Output of a DFT surrogate for known or invented materials (not calculations)

(Ta,W)O_x-inserted amorphous SiO2/HfO2 (inserted cations: 50% Ta, 50% W) was studied in ML-r²SCAN (remark: a learned potential made the glass; this method failed a lab check; the HfO2 is largely crystalline), where its ΔVt equals -0.231 V.
(Mg,W)O_x-inserted amorphous SiO2/HfO2 (inserted cations: 75% Mg, 25% W) was studied in ML-r²SCAN (remark: a learned potential made the glass; this method failed a lab check; the HfO2 is largely crystalline), where its ΔVt equals -0.258 V.
Within ML-r²SCAN, amorphous SiO2/HfO2 with an oxide layer of 50% Ce and 50% V (remark: a learned potential made the glass; this method failed a lab check; the HfO2 is largely crystalline) is found to have a ΔVt of -0.439 V.
Within ML-r²SCAN, (Sm,Y)O_x-inserted amorphous SiO2/HfO2 (inserted cations: 75% Sm, 25% Y) (remark: a learned potential made the glass; this method failed a lab check; the HfO2 is largely crystalline) is found to have a ΔVt of -0.477 V.
(Lu,In)O_x-inserted amorphous SiO2/HfO2 (inserted cations: 75% Lu, 25% In) was studied in ML-r²SCAN (remark: a learned potential made the glass; this method failed a lab check; the HfO2 is largely crystalline), where its ΔVt equals -0.193 V.
(Sr,Nb)O_x-inserted amorphous SiO2/HfO2 (inserted cations: 50% Sr, 50% Nb) was studied in ML-r²SCAN (remark: a learned potential made the glass; this method failed a lab check; the HfO2 is largely crystalline), where its ΔVt equals -0.661 V.
amorphous SiO2/HfO2 with an oxide layer of 75% V and 25% Al was studied in ML-r²SCAN (remark: a learned potential made the glass; this method failed a lab check; the HfO2 is largely crystalline), where its ΔVt equals -0.069 V.
Within ML-r²SCAN, (Be,Ti)O_x-inserted amorphous SiO2/HfO2 (inserted cations: 50% Be, 50% Ti) (remark: a learned potential made the glass; this method failed a lab check; the HfO2 is largely crystalline) is found to have a ΔVt of 0.030 V.